Estimates for ideal, clean interfaces

Q: What does surrogate r2SCAN+rVV10 give for the tetragonal Hf5Te4(110)/tetragonal FePt(001) interface?
A: The work of separation (WoS) is 2.2 J m⁻².

Task: estimate the surrogate r2SCAN+rVV10 result for the monoclinic Co2Al9(101)/hexagonal Ba4Ta2O9(0001) interface (remark: this method failed a lab check: work of separation).
Answer: work of separation (WoS) 1.5 J m⁻²

Task: estimate the surrogate r2SCAN+rVV10 result for the cubic CaSe(100)/cubic SrTe(100) interface.
Answer: work of separation (WoS) 0.3 J m⁻²

Q: What does surrogate r2SCAN+rVV10 give for P63/mmc WB2(0001) on Fm-3m NiSi2(111)?
A: The work of separation (WoS) is 3.9 J m⁻².

Task: estimate the surrogate r2SCAN+rVV10 result for Li(110) bonded to C40-structured NbSi2(11−21) (remark: this method has passed no lab check, and failed one on pairs that react).
Answer: interfacial cleavage energy 2.2 J m⁻²

Q: What does surrogate r2SCAN+rVV10 give for the bcc Mo(110)/cubic HfRu(100) interface?
A: The work of separation (WoS) is 5.2 J m⁻².

Task: estimate the surrogate r2SCAN+rVV10 result for the tetragonal ZrH2(112)/trigonal SiO2(10-11) interface (remark: this method failed a lab check: work of separation).
Answer: work of separation (WoS) 2.6 J m⁻²

Task: estimate the surrogate r2SCAN+rVV10 result for the cubic ZrIr3(111)/rock-salt LaBi(100) interface.
Answer: work of separation (WoS) 2.4 J m⁻²

Task: estimate the surrogate r2SCAN+rVV10 result for the SiO2(101) (I-42d)/orthorhombic TlAgTe(001) interface.
Answer: work of separation (WoS) 1.8 J m⁻²

Task: estimate the surrogate r2SCAN+rVV10 result for the cubic LaNi2(111)/hexagonal SrPd5(11-21) interface.
Answer: work of separation (WoS) 3 J m⁻²

Q: What does surrogate r2SCAN+rVV10 give for R3m NiS(11-20) on Cmcm Y3Ge4(001)?
A: The work of separation (WoS) is 2 J m⁻².

Task: estimate the surrogate r2SCAN+rVV10 result for the rhombohedral LiRhO2(10-14)/tetragonal ZnF2(101) interface.
Answer: work of separation (WoS) 1.2 J m⁻²

Task: estimate the surrogate r2SCAN+rVV10 result for the tetragonal InGaAs2(100) [zincblende (110)]/orthorhombic Si2CN4(100) interface.
Answer: work of separation (WoS) 0.8 J m⁻²

Task: estimate the surrogate r2SCAN+rVV10 result for Fm-3m LiF(100) on R-3m RbPrSe2(10-11).
Answer: work of separation (WoS) 0.2 J m⁻²

Task: estimate the surrogate r2SCAN+rVV10 result for the hexagonal Ru7B3(10-10)/tetragonal TaAs(001) interface.
Answer: work of separation (WoS) 5.5 J m⁻²

Task: estimate the surrogate r2SCAN+rVV10 result for Cmc21 MoP2(010) on Fm-3m DyH2(111).
Answer: work of separation (WoS) 2 J m⁻²

Q: What does surrogate r2SCAN+rVV10 give for the tetragonal PrOCl(001)/cubic BaSnO3(100) interface?
A: The work of separation (WoS) is 0.7 J m⁻².

Q: What does surrogate r2SCAN+rVV10 give for the fcc Cu(100)/δ-Ni2Si(101) interface?
A: The work of separation (WoS) is 3.5 J m⁻².

Q: What does surrogate r2SCAN+rVV10 give for the orthorhombic Nb2B3(010)/orthorhombic Ag3Sn(001) interface?
A: The work of separation (WoS) is 3 J m⁻².

Task: estimate the surrogate r2SCAN+rVV10 result for the tetragonal Hf3Si2(110)/hexagonal BaAg5(11-21) interface.
Answer: work of separation (WoS) 2.5 J m⁻²

Q: What does surrogate r2SCAN+rVV10 give for the CsCl-type SmRh(111)/hexagonal Ta3AlC2(0001) interface?
A: The work of separation (WoS) is 4.1 J m⁻².

Task: estimate the surrogate r2SCAN+rVV10 result for Ir(001) bonded to orthorhombic perovskite-structured NaTaO3(010) (remark: this method failed a lab check: a work of adhesion's change between two substrates).
Answer: interfacial cleavage energy 1 J m⁻²

Q: What does surrogate r2SCAN+rVV10 give for the tetragonal W2B(211)/tetragonal PbClF(001) interface (remark: this method failed a lab check: work of separation)?
A: The work of separation (WoS) is 0.9 J m⁻².

Task: estimate the surrogate r2SCAN+rVV10 result for the cubic ScAl3(111)/orthorhombic Cu3Ge(100) interface.
Answer: work of separation (WoS) 2.6 J m⁻²

Q: What does surrogate r2SCAN+rVV10 give for the orthorhombic Mo2C(010)/L12 Ni3Si(110) interface?
A: The work of separation (WoS) is 5 J m⁻².

Q: What does surrogate r2SCAN+rVV10 give for the hexagonal LaCu2(10-11)/tetragonal BaO2(110) interface (remark: this method failed a lab check: work of separation)?
A: The work of separation (WoS) is 0.8 J m⁻².

Task: estimate the surrogate r2SCAN+rVV10 result for the cubic Cu3NbSe4(100)/tetragonal XeF2(101) interface.
Answer: work of separation (WoS) 0.4 J m⁻²

Task: estimate the surrogate r2SCAN+rVV10 result for the hexagonal HfB2(0001)/orthorhombic Cs2S3(010) interface (remark: this method failed a lab check: work of separation).
Answer: work of separation (WoS) 0.8 J m⁻²

Task: estimate the surrogate r2SCAN+rVV10 result for the CaCu5-type YCo5(0001)/monoclinic TiO(20-1) interface.
Answer: work of separation (WoS) 3.2 J m⁻²

Task: estimate the surrogate r2SCAN+rVV10 result for Ce(001) bonded to FeB-structured TiB(210) (remark: this method has passed no lab check, and failed one on pairs that react).
Answer: interfacial cleavage energy 3 J m⁻²

Task: estimate the surrogate r2SCAN+rVV10 result for the bcc W(100)/tetragonal Pd4S(001) interface.
Answer: work of separation (WoS) 5.5 J m⁻²

Task: estimate the surrogate r2SCAN+rVV10 result for the cubic YIr2(110)/rhombohedral BiAlO3(11-20) interface (remark: this method failed a lab check: work of separation).
Answer: work of separation (WoS) 3.1 J m⁻²